Q: What does ML-PBEsol + SOC give for TaIn3CuPd2 in P-3m1?
A: The room-temperature resistivity is 21.5 μΩ cm.

Q: What does ML-r2SCAN+rVV10 give for glassy tin gallium zinc oxide (Sn0.8Ga0.14Zn0.06O1.87) (remark: a learned potential made the glass)?
A: The elastic modulus (E) is 128 GPa.

Task: estimate the ML-r2SCAN meta-GGA result for Ca3Re4Ge4 in I-43m.
Answer: ΔEf -0.32 eV/atom

Q: What does ML-r2SCAN meta-GGA give for Zr7Sc14TaZn37In in C2/m, monoclinic?
A: The predicted band-gap energy is 0.00 eV.

Q: What does ML-r2SCAN+rVV10 with HSE06 band edges give for tetragonal barium titanate (100) with a cubic V3Sb(100) overlayer (remark: this method failed a lab check)?
A: The n-type Schottky barrier is 0.26 eV.

Q: What does ML-r2SCAN meta-GGA give for Gd and Y on each other's sites in Gd7YO12 in I212121 (charge: 0)?
A: The formation energy of a pair of neighbouring anti-site defects is -0.03 eV.

Q: What does ML-r2SCAN+rVV10 with HSE06 band edges give for I4/mmm In(101) on P31c Si3N4(10-10) (remark: this method failed a lab check)?
A: The n-type Schottky barrier is 4.07 eV.

Q: What does ML-r2SCAN with HSE06 band edges give for a vanadium atom occupying a hafnium lattice site in Hf3ZrO8 in P1, triclinic (remark: further charges may be stable)?
A: The transition level ε(0/-) measured from the VBM is 2.77 eV.

Task: estimate the ML-r2SCAN meta-GGA result for a neutral N vacancy in W5N4 in I4/m (N-rich).
Answer: formation enthalpy 1.78 eV

Task: estimate the ML-r2SCAN with HSE06 band edges result for the silicon vacancy (V_Si) in SrSnSi3O9 in P-6c2, hexagonal (in the growth limit that most favours this defect) (remark: further charges may be stable).
Answer: formation energy with the Fermi level at midgap 6.27 eV

Q: What does ML-r2SCAN+rVV10 and HSE06 give for K6ZnS4 in P63mc?
A: The optical permittivity ε_opt is 3.33.

Q: What does ML-HSE06 hybrid DFT give for Sr5Bi3N in I4/mcm, tetragonal?
A: The predicted band-gap energy is 0.14 eV.

Q: What does ML-HSE06 hybrid DFT give for F on Te's site in CaLaAgTe3 in P21/m (remark: further charges may be stable)?
A: The transition level ε(+/0) measured from the VBM is 1.20 eV.

Task: estimate the ML-r2SCAN meta-GGA result for IrBi2 in P31m.
Answer: ΔEf 0.00 eV/atom

Task: estimate the ML-r2SCAN+rVV10 result for a (01-1)-oriented surface of C28H30O2N8Mg8S4 in P-1, triclinic.
Answer: specific surface energy 0.20 J m⁻²

Q: What does ML-r2SCAN meta-GGA give for Pd and Sb on each other's sites in PdSbO4 in P4332 (charge: 0)?
A: The formation energy of a pair of neighbouring anti-site defects is 0.93 eV.

Q: What does ML-r2SCAN and HSE06 give for Ca2Mg(BO3)2 in Cmc21, orthorhombic?
A: The static dielectric constant κ is 9.5.

Q: What does ML-r2SCAN meta-GGA give for a TaV2 contact on aluminum nitride (0001)?
A: The interface energy is 2.15 J m⁻².

Q: What does ML-r2SCAN+rVV10 give for PBr5 (phosphorus(V) bromide) in C2/m, monoclinic?
A: The bulk modulus K is 11.9 GPa.

Task: estimate the ML-r2SCAN meta-GGA result for SrZnPoO5 in C2/c, monoclinic (at T = 300 K).
Answer: κL (isotopically pure) 2.84 W/m·K

Q: What does ML-r2SCAN+rVV10 give for chromium(110)/cadmium fluoride (111) (remark: this method failed a lab check)?
A: The interfacial cleavage energy is 1.64 J m⁻².

Task: estimate the ML-r2SCAN meta-GGA result for YCu4 in I4/m, tetragonal.
Answer: room-temperature resistivity 15.8 μΩ cm

Task: estimate the ML-r2SCAN+rVV10 result for Hf3Sc5HgN7 in Pm-3m, cubic.
Answer: bulk modulus K 213 GPa

Task: estimate the ML-r2SCAN+rVV10 result for antimony(0001)/nickel monosilicide (210) (remark: this method failed a lab check).
Answer: interfacial cleavage energy 1.09 J m⁻²